Estimates, from a fitted model

Columns: ML-estimated melting temperature [K]; ML-estimated highest optical phonon frequency [meV]; ML-estimated formation enthalpy [eV per atom]
Sr₂Ni: 830 21.0 -0.05
Cu0.6Sr0.4Cl2 (Fm-3m): 790 39.1 -1.6
Be₃As₂: 1800 74.7 -0.28
SOI₂: 330 117 -0.32
CdTeBi₂W₃O₁₅: 1200 118 -1.8
Co₃BO₃F₃: 1300 146 -2.1
Li₂TiCl₆: 640 49.5 -1.9
ZrPPt2: 1700 44.2 -1.1
CoB2 (P6/mmm): 1800 108 -0.17
Na₃PrCl₆: 840 31.4 -2.3
Y₂ZnCl₈: 750 40.9 -2.3
CaLu2Ti3: 1400 27.7 -0.02
NaBi₂: 700 15.6 -0.24
Ce4Rh3: 1100 23.8 -0.73
DyNb: 1700 18.8 0.02
MnCo: 1800 31.6 -0.15
Co₃Bi: 1200 28.9 0.15
MoSi: 2300 55.7 -0.42
TaZn6: 1200 31.2 -0.09
Ag₅NBr₂: 830 58.9 0.01
Gd₆Yb₂Al: 1200 20.3 -0.18
BeGa₂: 810 48.8 -0.01
CaLi₅: 470 40.7 -0.02
Cs₂TeWCl₁₀: 570 48.3 -1.3
K₂Ag₄Te₃: 1100 19.9 -0.52
Pd₂Fe (Pnnm): 1600 29.2 -0.16
AlBTe3: 980 97.4 -0.27
Y₂Se₃: 1900 27.7 -2.1
CuAl0.79Zn0.21Se2: 1400 47.5 -0.74
AgLi₂SbSe₄ (I4̄2m): 850 42.3 -0.60
EuBr3: 880 22.7 -2.0
HfPbO₄: 1900 87.9 -2.4